Neural-network predictions for real and hypothetical materials (not first-principles results)

ML-r²SCAN+rVV10 with HSE06 band edges run on Sb(01-12)/1L-MoSSe (Se side down) (remark: this method failed a lab check) finished: E_c − E_F at the interface = 0.71 eV
ML-DD-r²SCANH with spin-orbit coupling run on MgScPO [C2] finished: predicted band gap E_g = 1.75 eV
ML-hybrid DFT (HSE06) run on Ba5Re3O15Cl (11-20) surface [P63cm, no. 185], from the bulk band edges finished: valence band maximum below the vacuum level = 6.24 eV
ML-DFT (r2SCAN) run on Mg4Rh7Ga6 [Im-3m, no. 229] finished: predicted band gap E_g = 0.00 eV
ML-hybrid DFT (HSE06) run on TiSnMoO7 [P21/m, no. 11] finished: predicted band gap E_g = 3.17 eV
ML-r²SCAN+rVV10 with HSE06 band edges run on InAl2As3 [Cc, no. 9], point defect v_As (remark: further charges may be stable) finished: trap level E_t − E_v (+1/0) = 0.95 eV
ML-DFT (r2SCAN) run on Fe11Co2In3 [Pm-3m] finished: predicted band gap E_g = 0.00 eV
ML-DFT (r2SCAN) run on Mg8CuIn2 [C2/m, no. 12] finished: rigidity modulus = 21.1 GPa